silicon dioxide (SiO2) (Pnma), (100) slab by ML-r2SCAN+rVV10 => valence band maximum below the vacuum level 8.9 eV
Sr5Ta4O15 (P-3m1), (0001) surface by ML-DFT (r2SCAN) => valence band maximum below the vacuum level 5.4 eV
(1-10)-oriented C3H9ClN4O7 surface (P-1) by ML-DFT (r2SCAN) => valence band maximum below the vacuum level 6.7 eV
(131)-oriented Al2VS4 surface (C2/m) by ML-r2SCAN+rVV10 => valence band maximum below the vacuum level 4.9 eV
Ca6P2Br2NCl (P-1), (001) surface by ML-DFT (r2SCAN) => valence band maximum below the vacuum level 4.1 eV
(201)-oriented Ca2ZrTe4 surface (Cmmm) by ML-r2SCAN+rVV10 => valence band maximum below the vacuum level 5.0 eV
iron(III) phosphate (FePO4) (Pnma), (001) slab by ML-r2SCAN+U => valence band maximum below the vacuum level 8.1 eV
SrMg8Cd3S12 (P1), (1-11) surface by ML-DFT (r2SCAN) => valence band maximum below the vacuum level 6.2 eV
(103)-oriented KTeOF5 surface (P4/nmm) by ML-DFT (r2SCAN) => valence band maximum below the vacuum level 8.6 eV
(012)-oriented TaPNCl7 surface (P2_1/c) by ML-r2SCAN+rVV10 => valence band maximum below the vacuum level 7.8 eV
(1-20)-oriented Al2SeOF2 surface (P-1) by ML-DFT (r2SCAN) => valence band maximum below the vacuum level 6.6 eV
(12-1)-oriented KBaZnWO7 surface (P2_1/m) by ML-DFT (r2SCAN) => valence band maximum below the vacuum level 5.8 eV
(21-31)-oriented AgBS2 surface (R3c) by ML-DFT (r2SCAN) => valence band maximum below the vacuum level 5.7 eV
(11-1)-oriented Rb2BaSiO4 surface (C2/m) by ML-DFT (LDA) => valence band maximum below the vacuum level 3.5 eV
(100)-oriented LaInPo2 surface (Amm2) by ML-DFT (r2SCAN) => valence band maximum below the vacuum level 4.3 eV
(001)-oriented Sr3CaTiN4 surface (Pnna) by ML-DFT (r2SCAN) => valence band maximum below the vacuum level 2.1 eV
(023)-oriented CaGe7Se24S8 surface (P-1) by ML-r2SCAN+rVV10 => valence band maximum below the vacuum level 5.7 eV
(10-17)-oriented Tl2SrO2 surface (R-3m) by ML-r2SCAN+U+rVV10 => valence band maximum below the vacuum level 4.5 eV
(0001)-oriented CsPd2S3 surface (R-3m) by ML-r2SCAN+rVV10 => valence band maximum below the vacuum level 3.3 eV
(110)-oriented Dy4Sn3O12 surface (P-1) by ML-DFT (r2SCAN) (remark: 4f levels left out) => valence band maximum below the vacuum level 5.9 eV
(10-1)-oriented MgPTe2S surface (C2/m) by ML-r2SCAN+rVV10 => valence band maximum below the vacuum level 5.5 eV
ZrMgO3 (R3c), (11-20) surface by ML-DFT (r2SCAN) => valence band maximum below the vacuum level 6.8 eV
(001)-oriented Rb8Fe2O7 surface (P2_1/c) by ML-r2SCAN+U => valence band maximum below the vacuum level 1.9 eV
(011)-oriented ZnGeAsP surface (I2_12_12_1) by ML-DFT (r2SCAN) => valence band maximum below the vacuum level 4.9 eV